Er4IrAs (No. 35) by ML-r2SCAN (remark: 4f levels left out) => estimated band-gap energy 0.00 eV
Cu (Fm-3m), dilute Ca solute by ML-r2SCAN => enthalpy of solution from the pure element 1.51 eV
La2Ni2GeSn (P-6m2) by ML-r2SCAN => compression modulus 84 GPa
BeHgBr4 (No. 166) by ML-r2SCAN+rVV10 => CBM effective mass 0.48 m₀
Sr3La2Cu2AsSe9 (No. 63) by ML-HSE06 => estimated band-gap energy 0.00 eV
Bi2Te3 (0001) (R-3m) covered by HfO2 (001) (P42/nmc) by ML-r2SCAN+rVV10 (remark: this method failed a lab check) => separation work 0.28 J/m²
GaGeSb (No. 166) by ML-r2SCAN+rVV10 => bare plasma frequency ωpl 1.17 eV
LaPd3 (No. 221), (110) facet by ML-r2SCAN => E_surf 1.34 J/m²
R-3 CaSnO3(10-14) on F-43m TiNiSn(110) by ML-r2SCAN+rVV10 with HSE06 band edges => valence band step from the substrate to the film -3.57 eV
4H-SiC (000-1)–AuCu3 interface by ML-r2SCAN => interface energy 1.63 J/m²
La2SiO5 (Pnnm) by ML-r2SCAN, quasi-harmonic to first order => r2SCAN-calculated average linear thermal expansivity at room temperature 7.3 10⁻⁶/K
In0.25Ga0.75As0.25Sb0.75/AlAs0.25Sb0.75 heterojunction grown on In0.5625Al0.4375As(001) by ML-HSE06 with spin–orbit coupling (remark: this method failed a lab check) => valence band step from the second layer to the first layer 0.54 eV
non-crystalline tantalum yttrium hafnium oxide (Ta0.51Y0.3Hf0.19O2.105) by ML-r2SCAN+rVV10 (remark: a learned potential made the glass) => elastic modulus 110 GPa
1L-InSe in contact with Mo (111) by ML-r2SCAN+rVV10 with HSE06 band edges (remark: this method failed a lab check) => ΦBn 1.00 eV
Ba4CoTa10O30 (Imm2) by ML-r2SCAN+U => CBM effective mass 0.90 m₀
Si17O6N14 (No. 154) by ML-r2SCAN => modulus of rigidity (G) 86 GPa
NaMgAs (P-1) by ML-r2SCAN+rVV10 => lattice contribution to the thermal conductivity at room temperature (directional average, single isotope per element, r2SCAN + BTE) 1.86 W m⁻¹ K⁻¹
a-SiO2/(Lu,Po)Ox/a-HfO2 (Lu:Po = 75:25 in the interlayer) by ML-r2SCAN (remark: a learned potential made the glass; this method failed a lab check; the HfO2 is largely crystalline) => Vth shift -0.614 V
La8Re (C2/m), (100) surface by ML-r2SCAN => E_surf 0.68 J/m²
Cu3Bi3Pt3Cl14 (P21) by ML-r2SCAN+D4 => formation energy per atom -0.81 eV per atom
non-crystalline silicon strontium tantalum oxide (Si0.67Sr0.19Ta0.14O1.88) by ML-r2SCAN (remark: a learned potential made the glass) => formation energy per atom (ΔEf) -3.01 eV per atom
Ca2Pd5Tb (No. 107) by ML-r2SCAN => formation energy per atom -0.75 eV per atom
Ba5Nb4O15 (0001) (P-3m1)/CaGa2As2 (10-14) (R-3m) heterojunction by ML-r2SCAN+rVV10 with HSE06 band edges => valence band step from the substrate to the film -4.36 eV
MgFe5Cu2Ni4P (No. 5) by ML-r2SCAN => formation energy per atom -0.11 eV per atom
cesium hexafluoroaurate (CsAuF6) (No. 148), (11-20) facet, from the bulk band edges by ML-r2SCAN => ionization potential (IP) 9.47 eV
Bi2CrSbS6 (No. 11) by ML-r2SCAN => static εr 44.0
ThSc2Fe9 (No. 166) by ML-r2SCAN => formation energy per atom -0.06 eV per atom
CaEu(OH)2Cl2 (No. 156) by ML-r2SCAN => CBM effective mass 0.44 m₀
SnGaHfInO$_{x}$ glass (Sn:Ga:Hf:In = 67:18:10:5) by ML-r2SCAN+rVV10 (remark: a learned potential made the glass) => elastic modulus 131 GPa
a-Co-P-B (14 at.% P and 10 at.% B, balance Co) by ML-r2SCAN (remark: a learned potential made the glass; the modulus is about 15% above a fully relaxed glass's) => elastic modulus 166 GPa
V2AlC (0001) (P63/mmc)/ZnSiN2 (100) (Pna21) interface by ML-r2SCAN+rVV10 with HSE06 band edges (remark: this method failed a lab check) => ΦBn 1.91 eV
AgTaO3 (Cmcm) by ML-r2SCAN => electronic contribution to the dielectric constant 5.97